Properties predicted by machine learning for materials that may not exist (not first-principles results):

| Compound | Functional | Remark | Electron barrier [eV] |
|---|---|---|---|
| interface between a-Ta₀.₈Ga₀.₂O₂.₃ and GaN | ML-r2SCAN with hybrid band edges | a learned potential made the glass; this method failed a lab check | 1.40 |
| amorphous Hf0.7Zr0.3O1.45N0.36 on monolayer WS2 | ML-r2SCAN with hybrid band edges | a learned potential made the glass; this method failed a lab check | 1.48 |
| interface between a-Ti₀.₈Ga₀.₂O₁.₉ and Si | ML-r2SCAN with hybrid band edges | a learned potential made the glass; this method failed a lab check | 0.19 |
| interface between a-In₀.₉Si₀.₁O₁.₅₅ and GaN | ML-r2SCAN with hybrid band edges | a learned potential made the glass; this method failed a lab check | -1.29 |
| interface between a-TaYO₄ and Si | ML-r2SCAN with hybrid band edges | a learned potential made the glass; this method failed a lab check | 1.15 |
| interface between a-La₀.₆Zr₀.₄O₁.₇ and InGaAs₂ | ML-r2SCAN with hybrid band edges | a learned potential made the glass; this method failed a lab check | 2.75 |
| amorphous Nb0.6Al0.4O2.1 on 4H-SiC | ML-r2SCAN with hybrid band edges | a learned potential made the glass; this method failed a lab check | -0.02 |
| amorphous Si0.8Hf0.2O1.22N0.52 on GaN | ML-r2SCAN with hybrid band edges | a learned potential made the glass; this method failed a lab check | 2.89 |